Q: What does ML-r²SCAN+rVV10 give for GaKTe2 (C2/c)?
A: The hole mass is 0.90 m_e.

Task: estimate the ML-r²SCAN+rVV10 result for Rb5AsS4Cl2 (Amm2).
Answer: hole mass 5.1 m_e

Task: estimate the ML-r²SCAN, averaged at 300 K, over all directions result for barium selenite (P2_1/m).
Answer: mean hole mass 2.34 mₑ

Task: estimate the ML-r²SCAN+rVV10 result for CeSCl (P4/nmm).
Answer: hole mass 13.5 m_e